Calculated results with some random noise added

Q: What does approximate HSE06 give for oxygen on the nitrogen site next to an oxygen interstitial in β-Si3N4 (remark: the host may rearrange around O_N(0))?
A: The binding energy in the neutral charge state is 4.14 eV.

Task: estimate the approximate HSE06 result for the As_Si-N_i pair in diamond cubic Si.
Answer: charge-neutral pair binding energy 0.77 eV

Q: What does approximate HSE06 give for Al on C's site next to O on C's site in C in Fd-3m?
A: The neutral binding energy is 5.51 eV.

Q: What does approximate HSE06 give for the B_Si-N_C pair in 3C-SiC?
A: The binding energy at E_F = mid-gap is 0.93 eV.

Q: What does approximate HSE06 give for C on the N sublattice next to a single Hf atom replacing Al in wurtzite AlN?
A: The binding energy (positive if they attract) (C_N(-1) + Hf_Al(+1) → C_N–Hf_Al(0)) is 1.16 eV.

Task: estimate the approximate HSE06 result for a Ga atom occupying a Ti site next to a V_O vacancy in rutile TiO2 (remark: sensitive to the host's soft mode).
Answer: fixed-charge binding energy for Ga_Ti(-1) + v_O(+2) → Ga_Ti–v_O(+1) 0.52 eV

Q: What does approximate HSE06 give for S on N's site next to S on N's site in wurtzite GaN in P63mc?
A: The defect-pair binding energy for S_N(+1) + S_N(+1) → S_N–S_N(+2) is -0.37 eV.

Task: estimate the approximate HSE06 result for substitutional P on the In site with the C-on-P substitution as its nearest neighbour in zinc-blende InP in F-43m.
Answer: binding energy for C_P(-1) + P_In(+2) → C_P–P_In(+1) 1.16 eV

Task: estimate the approximate HSE06 result for C on O's site next to Hf on Si's site in α-quartz SiO2 (remark: C_O–Hf_Si(+2) may not be converged; the host may rearrange around C_O–Hf_Si(+2)).
Answer: stabilization energy of the pair in C_O(+2) + Hf_Si(0) → C_O–Hf_Si(+2) 1.05 eV

Q: What does approximate HSE06 give for Zr on In's site next to interstitial H in bixbyite In2O3?
A: The complex binding energy with E_F at the host's own trapped hole's level is -0.37 eV.

Q: What does approximate HSE06 give for the N-on-Se substitution and a single Se vacancy on neighbouring sites in bulk 2H-WSe2?
A: The association energy for N_Se(0) + v_Se(0) → N_Se–v_Se(0) is 1.01 eV.

Task: estimate the approximate HSE06 result for a vacant oxygen site beside an oxygen vacancy in MgO in Fm-3m.
Answer: reaction energy gain for v_O(+1) + v_O(+2) → v_O–v_O(+3) -0.78 eV

Q: What does approximate HSE06 give for Al substituting for Si as a nearest neighbour of F occupying one O site in sinoite (Si2N2O)?
A: The binding energy of the complex formed via Al_Si(-1) + F_O(-1) → Al_Si–F_O(-2) is -0.56 eV.

Q: What does approximate HSE06 give for N occupying one O site paired with a single Mg atom replacing Ga at nearest-neighbour distance in β-Ga2O3?
A: The pair binding energy (Mg_Ga(-1) + N_O(+4) → Mg_Ga–N_O(+3)) is 1.82 eV.

Q: What does approximate HSE06 give for the nearest-neighbour configuration of the N-on-As substitution and one H atom in an interstitial position in zinc-blende GaAs?
A: The stabilization energy of the pair in N_As(0) + H_i(+1) → N_As–H_i(+1) is 1.42 eV.

Task: estimate the approximate HSE06 result for Sc on the Hf site paired with a Ta atom occupying a Hf site in ferroelectric orthorhombic HfO2.
Answer: binding energy (positive if they attract) (Fermi level at mid-gap) 0.37 eV

Q: What does approximate HSE06 give for Te on the P sublattice directly beside the Ga monovacancy in zinc-blende GaP (remark: v_Ga can rearrange into a lower defect)?
A: The complex binding energy, Te_P(+1) + v_Ga(-3) → Te_P–v_Ga(-2) is 1.69 eV.

Task: estimate the approximate HSE06 result for one O atom in place of a host N atom and substitutional C on the B site side by side in cubic BN.
Answer: binding energy at E_F = mid-gap -0.3 eV

Q: What does approximate HSE06 give for the nearest-neighbour pair of the N_S substitutional defect and N occupying one S site in bulk 2H-MoS2?
A: The complex binding energy with E_F at the valence band's top is 0.67 eV.

Q: What does approximate HSE06 give for a single F atom replacing O adjacent to a single Zr vacancy in HfZrO4 in Pc (an ordered alloy) (remark: F_O–v_Zr(+1) can rearrange into a lower defect; the host may rearrange around F_O–v_Zr(+1); F_O–v_Zr can rearrange into a lower defect; v_Zr(0) can rearrange into a lower defect; the host may rearrange around v_Zr(0); v_Zr can rearrange into a lower defect)?
A: The binding energy (positive if they attract) (F_O(+1) + v_Zr(0) → F_O–v_Zr(+1)) is 0.92 eV.

Task: estimate the approximate HSE06 result for a nearest-neighbor pair of substitutional La on the Al sublattice and Ga in place of one Al atom in sapphire (Al2O3).
Answer: binding energy (positive if they attract) (between neutral defects) 0.04 eV

Q: What does approximate HSE06 give for N on O's site next to Nb on Zr's site in monoclinic ZrO2?
A: The energy released by the reaction N_O(-1) + Nb_Zr(0) → N_O–Nb_Zr(-1) is -0.04 eV.

Task: estimate the approximate HSE06 result for Cl in place of one O atom next to Mg substituting for Zn in B4 ZnO.
Answer: Fermi-level-dependent binding energy at the valence band's top 0.25 eV

Q: What does approximate HSE06 give for the N_O-N_O complex in rutile SnO2?
A: The binding energy with the Fermi level at the conduction band's bottom is 0.02 eV.

Q: What does approximate HSE06 give for the V_Te-V_Te complex in zinc-blende ZnTe (remark: v_Te–v_Te can rearrange into a lower defect; v_Te can rearrange into a lower defect)?
A: The complex binding energy, v_Te(0) + v_Te(+2) → v_Te–v_Te(+2) is 0.31 eV.

Q: What does approximate HSE06 give for the F monovacancy and Y occupying one Ca site side by side in fluorite CaF2?
A: The binding energy of the complex formed via Y_Ca(0) + v_F(-1) → Y_Ca–v_F(-1) is 0.79 eV.

Task: estimate the approximate HSE06 result for the N_O-V_In complex in crystalline InGaZnO4, with Ga and Zn ordered in rows (remark: N_O–v_In(+2) may not be converged; the host may rearrange around N_O(+2); the host may rearrange around v_In(0)).
Answer: complex binding energy for total charge +2 5.76 eV

Q: What does approximate HSE06 give for the Sn_Ge-Sn_Ge pair in diamond-cubic Ge in Fd-3m?
A: The energy released by the reaction Sn_Ge(0) + Sn_Ge(0) → Sn_Ge–Sn_Ge(0) is -0.33 eV.

Task: estimate the approximate HSE06 result for Nb on Ti's site next to a vacancy of Ti in tetragonal SrTiO3 in I4/mcm (remark: sensitive to the host's soft mode; the perfect host can distort, which the reference lacks; Nb_Ti–v_Ti can rearrange into a lower defect; v_Ti can rearrange into a lower defect).
Answer: binding energy evaluated at the conduction band's bottom 0.09 eV

Task: estimate the approximate HSE06 result for fluorine substituting for oxygen paired with an oxygen vacancy in quartz-type GeO2.
Answer: binding energy for all-neutral constituents 0.39 eV

Task: estimate the approximate HSE06 result for a H_i interstitial beside substitutional Sr on the La sublattice in hexagonal La2O3 in P-3m1.
Answer: binding energy (positive if they attract) (Sr_La(-1) + H_i(-1) → Sr_La–H_i(-2)) -0.26 eV

Q: What does approximate HSE06 give for the V_B-H_i pair in zinc-blende BAs?
A: The binding energy (positive if they attract) (Fermi level at mid-gap) is 2.88 eV.